A fitted model's guesses for real and hypothetical materials.

triclinic Sn5La12Se28 (space group P1, triclinic) by ML-r2SCAN+rVV10 → mean electron effective mass 1.5 electron masses
rhombohedral Ca3RbAsO6 (space group R-3c, rhombohedral) by ML-DFT (r2SCAN) → mean electron effective mass 0.5 electron masses
Ca2B5O9Br (space group Pnn2) by ML-DFT (r2SCAN) → mean electron effective mass 0.6 electron masses
tetragonal WZrSc2O8 (space group I4/mcm, tetragonal) by ML-DFT (r2SCAN) → mean electron effective mass 1.5 electron masses
C12H12Cl2N2Pt (space group C2/c) by ML-r2SCAN+rVV10 → mean electron effective mass 5 electron masses
trigonal SrICl (space group P-3, trigonal) by ML-r2SCAN+rVV10 → mean electron effective mass 0.6 electron masses
rhombohedral ZrHfY2Ca2Sb2Se12 (space group R3m, rhombohedral) by ML-DFT (r2SCAN) → mean electron effective mass 1.1 electron masses
hexagonal SnAuAc3Se7 (space group P6_3, hexagonal) by ML-r2SCAN+rVV10, without spin-orbit coupling, over all directions → mean electron effective mass 0.6 electron masses
Gd4SnO8 (space group Pnma) by ML-DFT (r2SCAN) → mean electron effective mass 0.6 electron masses
C12H28K2MgN12O22 (space group P-1) by ML-r2SCAN+rVV10 → mean electron effective mass 16 electron masses
rhombohedral thorium(IV) nitride (Th3N4) (space group R-3m, rhombohedral) by ML-DFT (r2SCAN) → mean electron effective mass 1.0 electron masses
monoclinic Ga2Mg2CaN4 (space group Cm, monoclinic) by ML-DFT (r2SCAN) → mean electron effective mass 0.24 electron masses
monoclinic Ba2PbCs2S4 (space group C2/m, monoclinic) by ML-r2SCAN+rVV10 → mean electron effective mass 0.6 electron masses
monoclinic C10H12INO3 (space group P2_1, monoclinic) by ML-r2SCAN+rVV10 → mean electron effective mass 7 electron masses
orthorhombic CdMgCs3I3Br6 (space group Pnma, orthorhombic) by ML-r2SCAN+rVV10 → mean electron effective mass 1.6 electron masses
cotunnite-type thorium dioxide by ML-DFT (r2SCAN) → mean electron effective mass 1.6 electron masses
orthorhombic Zr3SbI4F13 (space group Aea2, orthorhombic) by ML-r2SCAN+rVV10 → mean electron effective mass 4 electron masses
tetragonal Ca2AsNpO6 (space group I4/m, tetragonal) by ML-r2SCAN+U → mean electron effective mass 3 electron masses
monoclinic AlBaSe2F (space group P2_1/m, monoclinic) by ML-DFT (r2SCAN) → mean electron effective mass 0.5 electron masses
rhombohedral AgTe2O5 (space group R3, rhombohedral) by ML-r2SCAN+rVV10 → mean electron effective mass 1.7 electron masses
monoclinic Sn5CuInNd2S11 (space group Cc, monoclinic) by ML-DFT (r2SCAN) → mean electron effective mass 0.8 electron masses
monoclinic WNa3N3 (space group Cc, monoclinic) by ML-DFT (r2SCAN) → mean electron effective mass 0.8 electron masses
monoclinic PaRbTe2Cl (space group P2_1/m, monoclinic) by ML-r2SCAN+rVV10 → mean electron effective mass 20 electron masses
monoclinic BiIn2AlSe2S4 (space group C2/c, monoclinic) by ML-r2SCAN+rVV10 → mean electron effective mass 0.5 electron masses
Gd3InS6 (space group Pnnm) by ML-r2SCAN+rVV10 → mean electron effective mass 0.6 electron masses
Fr3CrH6 (space group Fm-3m) by ML-DFT (r2SCAN) → mean electron effective mass 0.7 electron masses
monoclinic Os2La5O12 (space group C2/m, monoclinic) by ML-DFT (r2SCAN) → mean electron effective mass 11 electron masses
trigonal AlLaO2H2F2 (space group P3m1, trigonal) by ML-DFT (r2SCAN) → mean electron effective mass 3 electron masses
Cs3Fe2O4 (space group Fdd2) by ML-r2SCAN+U → mean electron effective mass 1.1 electron masses
CaScAsSe2F4 (space group P21/c) by ML-r2SCAN+rVV10 → mean electron effective mass 0.7 electron masses
KYO2 (space group R-3m) by ML-r2SCAN+rVV10 → mean electron effective mass 0.7 electron masses
AgBr (space group P63mc) by ML-r2SCAN, without spin-orbit coupling, over all directions → mean electron effective mass 0.25 electron masses